Estimates, from a fitted model

For each compound: ML-estimated volume per atom [Å³]; ML-estimated shear modulus [gigapascals]; ML-estimated Debye temperature [K]; ML-estimated Young's modulus [gigapascals]; ML-estimated bulk modulus K [GPa]
C1 Co2 Eu2 Si1 | 17.78, 45, 286, 113, 94
LiH6C2S2NO4 | 10.90, 8, 300, 20.8, 15.3
H1 Na5 Ni1 O4 | 13.14, 22, 388, 58, 47.0
Ag1 Bi3 K2 Se6 | 28.9, 17, 174, 43.1, 37.3
Al3 F12 Pr1 | 12.71, 51, 503, 127, 84
Gd1 Li1 O8 W2 | 12.32, 42, 340, 106, 112
O15 Pb4 Se1 Si3 Sr2 | 15.39, 30, 291, 76, 63
As1 Cu3 Nb2 Se11 | 23.7, 17, 207, 43.5, 30.3